Surrogate-model predictions

estimated r²SCAN+rVV10 gives P63/mmc TaS2(0001) on a P-3m1 Ti2O(01-11) substrate a work of separation of 2.58 J/m².
estimated r²SCAN+rVV10 predicts that Cmcm NiB(111) on a P4/mmm CuAu(110) substrate has a work of separation of 2.89 J/m².
estimated r²SCAN+rVV10 gives the AgMg(110)/W-ended W2B(001) (CuAl2 structure) interface (remark: this method has passed no lab check, and failed one on pairs that react) a work of separation of 3.25 J/m².
estimated r²SCAN+rVV10 predicts that Pm-3m LaMg(111) on an I4/mcm Zr2Si(001) substrate has a work of separation of 2.43 J/m².
estimated r²SCAN+rVV10 gives Pm-3m Ni3Ge(100) on an Ibam Ba2ZnSb2(010) substrate (remark: this method failed a lab check: work of separation) a work of separation of 2.08 J/m².
estimated r²SCAN+rVV10 predicts that P4132 Ta3Al2C(100) on a Pm-3m MgAu(100) substrate has a work of separation of 3.25 J/m².
estimated r²SCAN+rVV10 predicts that Fm-3m LaTe(100) on a Fm-3m ZrB12(100) substrate has a work of separation of 2 J/m².
estimated r²SCAN+rVV10 predicts that Pnma PdSi(111) on a P63/mmc Co(10-10) substrate has a work of separation of 4 J/m².
estimated r²SCAN+rVV10 gives P63/mmc TaS2(0001) on an I4/mcm Hf2Si(101) substrate a work of separation of 2.16 J/m².
estimated r²SCAN+rVV10 gives Fm-3m DyH2(110) on Ima2 Ca2Al2O5(010) (remark: this method failed a lab check: work of separation) a work of separation of 1.73 J/m².
estimated r²SCAN+rVV10 predicts that Pm-3m FeCo(110) on a Pmn21 Cu2HgSiS4(010) substrate (remark: this method failed a lab check: work of separation) has a work of separation of 1.96 J/m².
estimated r²SCAN+rVV10 gives Fm-3m LuS(100) on Pm-3m KMgF3(110) (remark: this method failed a lab check: work of separation) a work of separation of 1.1 J/m².
estimated r²SCAN+rVV10 predicts that Fm-3m Ni(100) on a Cmcm CaAg(010) substrate has a work of separation of 2.64 J/m².
estimated r²SCAN+rVV10 predicts that R3m MoS2(0001) on a Cmce P(010) substrate has a work of separation of 0.31 J/m².
estimated r²SCAN+rVV10 gives P4/nmm NdOCl(001) on a P213 RuSi(100) substrate a work of separation of 0.6 J/m².
estimated r²SCAN+rVV10 predicts that R-3m Bi3Se4(0001) on a Cmcm ZrSi(001) substrate has a work of separation of 1.65 J/m².
estimated r²SCAN+rVV10 gives Fm-3m PrH2(110) on a P63/mmc Mg(0001) substrate a work of separation of 1.09 J/m².
estimated r²SCAN+rVV10 predicts that Fm-3m Ir(111) on a P21/m Nb2Se3(10-1) substrate has a work of separation of 1.71 J/m².
estimated r²SCAN+rVV10 gives Cmcm HfGe2(021) on P63/mmc VP(10-10) a work of separation of 1.85 J/m².
estimated r²SCAN+rVV10 gives Pnma SrZrO3(001) on a P-3m1 Pr2O2Se(01-11) substrate a work of separation of 1.11 J/m².
estimated r²SCAN+rVV10 predicts that Fm-3m Cs2TeBr6(100) on a Cmc21 Bi2SiO5(100) substrate has a work of separation of 0.33 J/m².
estimated r²SCAN+rVV10 predicts that I4/mcm TiSb2(110) on a Fddd TiSi2(111) substrate has a work of separation of 1.98 J/m².
estimated r²SCAN+rVV10 gives I41/amd Mo2N(101) on an I-42d ZnSnSb2(100) substrate (remark: this method failed a lab check: work of separation) a work of separation of 2.65 J/m².
estimated r²SCAN+rVV10 gives Pm-3m YbIn(100) on an Im-3m W(100) substrate a work of separation of 3.48 J/m².